These calculated values have been blurred a little, so none is exact.

The binding energy (positive if they attract) (O_i(0) + O_i(0) → O_i–O_i(0)) obtained with approximate r²SCAN for a defect pair of interstitial O and interstitial O in c-silicon is 0.20 eV.
Method: approximate r²SCAN; property: lowest energy found relative to the nearest pair (charge +1, 4.04 Å apart); structure: F on O's site next to Si on Hf's site in HfSiO4 (I41/amd); value: about 0.61 eV.
Using approximate r²SCAN with HSE06 band edges, we find that the electron barrier for Si(111) contacted by FeCo2Si (remark: this method failed its lab check) is 0.36 eV.
System: C for Ge in the film (site 17, with 5 Ti, 1 Ge and 3 Si as neighbours) at a contact of amorphous Ti0.50(Si,Ge)0.50 on Si0.5Ge0.5, wide sample 3; functional: approximate r²SCAN (VASP, relaxed); shift of the electron barrier: about -0.05 eV.
Property: hole barrier from the first layer into the second; system: InAs/GaAs0.25Sb0.75 on InAs(001); approximate HSE06 + SOC value: about -0.51 eV.
Method: approximate HSE06; property: transition level below conduction band (+3/+2); structure: a defect pair of Si substituting for Hf and C substituting for O in monoclinic hafnium oxide (P21/c); value: about 3.09 eV.
Going by approximate r²SCAN (VASP, unrelaxed, cutoff ev: 450, datasets: semicore, k points: 6), the segregation energy from the bulk for Ga for Si in plane 2 (site 2, with 4 Si as neighbours) at a contact of amorphous Ti0.33Si0.67 on Si, sample 4 should be -0.46 eV.
For a system consisting of Hf on diamond(111) (remark: this method failed its lab check), the approximate r²SCAN with HSE06 band edges hole barrier is about 1.0 eV.
Method: approximate r²SCAN+rVV10 with HSE06 band edges; property: electron barrier from the lower sheet into the upper; structure: monolayer W0.75Mo0.25S2 stacked on monolayer WSeS; value: 0.46 eV.
With approximate r²SCAN+rVV10 with HSE06 band edges, the electron barrier from the lower sheet into the upper for monolayer SnS stacked on monolayer CdPSe3 is about 0.82 eV.
The entry for the interface of SrHfO3 with LaScO3, strained to BaZr0.5Ti0.5O3 (001) records the approximate dielectric-dependent hybrid + SOC hole barrier from the first layer into the second as -0.58 eV.
Approximate r²SCAN (VASP, on a learned potential's structure, mesh ang: 32) predicts the segregation energy per defect for the Σ7(123) grain boundary of W with one S atom added in cavity no. 1 to be about -3.38 eV.
Turning to the CoSi2(111)–1L ZrS3 interface, the approximate r²SCAN+rVV10 unrelaxed work of separation amounts to 0.63 J/m².
